BaCaSrP2 (Cmc21) was studied in ML-r2SCAN + SOC, where its CB spin splitting equals 0.0 meV.
KRb2Be12Sb3O21 (I-4m2) was studied in ML-r2SCAN + SOC, where its CB spin splitting equals 0.0 meV.
Within ML-r2SCAN + SOC, KBa3TiSiB3O13 (P21/c) is found to have a CB spin splitting of 0.0 meV.
Within ML-r2SCAN + SOC, K8Hf3GeTe4O8 (P-1) is found to have a CB spin splitting of 0.0 meV.
Within ML-r2SCAN + SOC, ScBr2F (Immm) is found to have a CB spin splitting of 0.0 meV.
Within ML-r2SCAN + SOC, cesium tetrachlorogallate (Pnna) is found to have a CB spin splitting of 0.0 meV.
Within ML-r2SCAN + SOC, C14H12O5 (P-1) is found to have a CB spin splitting of 0.0 meV.
Within ML-r2SCAN + SOC, Tl6Cd2HgGe3Te12 (I-42m) is found to have a CB spin splitting of 7.3 meV.
Within ML-r2SCAN + SOC, bromine monofluoride (Cmcm) is found to have a CB spin splitting of 0.0 meV.
Within ML-r2SCAN + SOC, LiScAs2O7 (C2) is found to have a CB spin splitting of 0.0 meV.
Within ML-r2SCAN + SOC, At4H3F (R3) is found to have a CB spin splitting of 90.7 meV.
Within ML-r2SCAN + SOC, AgLiS (Pnma) is found to have a CB spin splitting of 0.0 meV.
Within ML-r2SCAN + SOC, Hg5O4Cl2 (Ibam) is found to have a CB spin splitting of 0.0 meV.
AgScTiSe4 (Imma) was studied in ML-r2SCAN + SOC, where its CB spin splitting equals 0.0 meV.
LaCBiO5 (Pbca) was studied in ML-r2SCAN + SOC, where its CB spin splitting equals 0.0 meV.
Within ML-r2SCAN + SOC, C11H18INO (P-1) is found to have a CB spin splitting of 0.0 meV.
Within ML-r2SCAN + SOC, SeP2 (Pnma) is found to have a CB spin splitting of 0.0 meV.
KRbZn2PbSe4 (C2/m) was studied in ML-r2SCAN + SOC, where its CB spin splitting equals 0.0 meV.
C6H8ClSO2 (P-1) was studied in ML-r2SCAN + SOC, where its CB spin splitting equals 0.0 meV.
Within ML-r2SCAN + SOC, KBaVS4 (P21/m) is found to have a CB spin splitting of 0.0 meV.
Within ML-r2SCAN + SOC, Ca4BiSbO (I4mm) is found to have a CB spin splitting of 0.0 meV.
Within ML-r2SCAN + SOC, KTl2ScCl6 (P21/c) is found to have a CB spin splitting of 0.0 meV.
Within ML-r2SCAN + SOC, NaTl3(CO4)2 (P-3m1) is found to have a CB spin splitting of 0.0 meV.
CuTaSe2 (P63mc) was studied in ML-r2SCAN + SOC, where its CB spin splitting equals 19.0 meV.